{"formula": "La₂Pd₂AsPO₂", "sg": "P4mm, #99", "case": "Pd_As + As_Pd antisite pair, charge: 0", "xc": "ML-r2SCAN meta-GGA", "site-exchange energy for two neighboring atoms [eV]": 1.76}
{"formula": "YLa₂Hf₃", "sg": "P6/mmm, #191", "case": "Hf_La + La_Hf antisite pair, charge: 0", "xc": "ML-r2SCAN meta-GGA", "site-exchange energy for two neighboring atoms [eV]": 0.73}
{"formula": "SrSc₂In₉", "sg": "P4/mmm, #123", "case": "Sc_In + In_Sc antisite pair, charge: 0", "xc": "ML-r2SCAN meta-GGA", "site-exchange energy for two neighboring atoms [eV]": 0.83}
{"formula": "AgMg2InS4", "sg": "I-42m", "case": "Ag and Mg on each other's sites, charge: 0", "xc": "ML-r2SCAN meta-GGA", "site-exchange energy for two neighboring atoms [eV]": 0.44}
{"formula": "YNb7O19", "sg": "P-6c2", "case": "Y and Nb on each other's sites, charge: 0", "xc": "ML-r2SCAN meta-GGA", "site-exchange energy for two neighboring atoms [eV]": 1.69}
{"formula": "ordered Ba₀.₅Ca₀.₅SnO₃", "sg": "Pmn2₁, #31", "case": "Ca_Ba + Ba_Ca antisite pair, charge: 0", "xc": "ML-r2SCAN meta-GGA", "site-exchange energy for two neighboring atoms [eV]": 0.15}
{"formula": "Nb₂VZn₉", "sg": "Pm3̄m, #221", "case": "V/Zn site exchange, charge: 0", "xc": "ML-r2SCAN meta-GGA", "site-exchange energy for two neighboring atoms [eV]": 1.06}
{"formula": "ZnIn₂Se₃", "sg": "R3m, #160", "case": "In_Zn + Zn_In antisite pair, charge: 0", "xc": "ML-r2SCAN meta-GGA", "site-exchange energy for two neighboring atoms [eV]": 0.88}
{"formula": "LaPt₂Sn₂", "sg": "P4/nmm, #129", "case": "Pt_Sn + Sn_Pt antisite pair, charge: 0", "xc": "ML-r2SCAN meta-GGA", "site-exchange energy for two neighboring atoms [eV]": 1.51}
{"formula": "Mg₅CdPSeS₄", "sg": "P2₁/m, #11", "case": "Cd_Mg + Mg_Cd antisite pair, charge: 0", "xc": "ML-r2SCAN meta-GGA", "site-exchange energy for two neighboring atoms [eV]": -0.09}
{"formula": "Ag₂TeO₃", "sg": "C2/m, #12", "case": "Ag_Te + Te_Ag antisite pair, charge: 0", "xc": "ML-r2SCAN meta-GGA", "site-exchange energy for two neighboring atoms [eV]": 2.19}
{"formula": "MoSi₂", "sg": "P2₁/m, #11", "case": "Mo_Si + Si_Mo antisite pair, charge: 0", "xc": "ML-r²SCAN+rVV10", "site-exchange energy for two neighboring atoms [eV]": 4.82}
{"formula": "SrCa6La", "sg": "R-3m", "case": "La and Ca on each other's sites, charge: 0", "xc": "ML-r2SCAN meta-GGA", "site-exchange energy for two neighboring atoms [eV]": -0.11}
{"formula": "KRh₃", "sg": "R3̄m, #166", "case": "K_Rh + Rh_K antisite pair, charge: 0", "xc": "ML-r2SCAN meta-GGA", "site-exchange energy for two neighboring atoms [eV]": 2.63}
{"formula": "ordered Ga₀.₇₅Al₀.₂₅N", "sg": "I4̄2m, #121", "case": "Ga_Al + Al_Ga antisite pair, charge: 0", "xc": "ML-r2SCAN meta-GGA", "site-exchange energy for two neighboring atoms [eV]": 0.06}
{"formula": "BaPdScS₃", "sg": "Cmcm, #63", "case": "Sc_S + S_Sc antisite pair, charge: 0", "xc": "ML-r2SCAN meta-GGA", "site-exchange energy for two neighboring atoms [eV]": 5.08}
{"formula": "PrSbTe", "sg": "P4/nmm, #129", "case": "Sb_Te + Te_Sb antisite pair, charge: 0", "xc": "ML-r²SCAN+rVV10", "site-exchange energy for two neighboring atoms [eV]": 1.45}
{"formula": "SnGe7Te8", "sg": "R3m", "case": "Ge and Sn on each other's sites, charge: 0", "xc": "ML-r²SCAN+rVV10", "site-exchange energy for two neighboring atoms [eV]": -0.08}
{"formula": "BaCu4P2", "sg": "P42/mnm", "case": "Ba and Cu on each other's sites, charge: 0", "xc": "ML-r2SCAN meta-GGA", "site-exchange energy for two neighboring atoms [eV]": 4.87}
{"formula": "RuBe₃", "sg": "P2₁/c, #14", "case": "Be_Ru + Ru_Be antisite pair, charge: 0", "xc": "ML-r2SCAN meta-GGA", "site-exchange energy for two neighboring atoms [eV]": 1.65}
{"formula": "Rb₅CeO₄", "sg": "Cmmm, #65", "case": "Ce_Rb + Rb_Ce antisite pair, charge: 0", "xc": "ML-r2SCAN meta-GGA", "site-exchange energy for two neighboring atoms [eV]": 1.92}
{"formula": "SrTa₁₁Si₂₄", "sg": "C2, #5", "case": "Sr_Si + Si_Sr antisite pair, charge: 0", "xc": "ML-r2SCAN meta-GGA", "site-exchange energy for two neighboring atoms [eV]": 5.21}
{"formula": "Cs₂PtZn", "sg": "P3̄m1, #164", "case": "Cs_Pt + Pt_Cs antisite pair, charge: 0", "xc": "ML-r2SCAN meta-GGA", "site-exchange energy for two neighboring atoms [eV]": 3.08}
{"formula": "FeRuIr₂", "sg": "P4/mmm, #123", "case": "Ir_Fe + Fe_Ir antisite pair, charge: 0", "xc": "ML-r2SCAN meta-GGA", "site-exchange energy for two neighboring atoms [eV]": 0.22}
{"formula": "KHSi2O5", "sg": "Pnma", "case": "K and H on each other's sites, charge: 0", "xc": "ML-r2SCAN meta-GGA", "site-exchange energy for two neighboring atoms [eV]": 2.45}
{"formula": "TcRh3O8", "sg": "Immm", "case": "Rh and Tc on each other's sites, charge: 0", "xc": "ML-r2SCAN meta-GGA", "site-exchange energy for two neighboring atoms [eV]": 0.12}
{"formula": "CsTlTe", "sg": "P2₁/m, #11", "case": "Cs_Tl + Tl_Cs antisite pair, charge: 0", "xc": "ML-r2SCAN meta-GGA", "site-exchange energy for two neighboring atoms [eV]": 0.34}
{"formula": "In2HfTe3", "sg": "C2/m", "case": "In and Hf on each other's sites, charge: 0", "xc": "ML-r2SCAN meta-GGA", "site-exchange energy for two neighboring atoms [eV]": 1.49}
{"formula": "TiNbZn", "sg": "C2/m, #12", "case": "Zn_Ti + Ti_Zn antisite pair, charge: 0", "xc": "ML-r2SCAN meta-GGA", "site-exchange energy for two neighboring atoms [eV]": 0.66}
{"formula": "Sr2Sc2O5", "sg": "Ima2", "case": "Sc and Sr on each other's sites, charge: 0", "xc": "ML-r2SCAN meta-GGA", "site-exchange energy for two neighboring atoms [eV]": 2.37}
{"formula": "Ba₃C₂O₇", "sg": "Fmm2, #42", "case": "Ba_C + C_Ba antisite pair, charge: 0", "xc": "ML-r2SCAN meta-GGA", "site-exchange energy for two neighboring atoms [eV]": 5.82}
{"formula": "CuZn₂InSe₄", "sg": "Pmn2₁, #31", "case": "Cu_Zn + Zn_Cu antisite pair, charge: 0", "xc": "ML-r2SCAN meta-GGA", "site-exchange energy for two neighboring atoms [eV]": 0.12}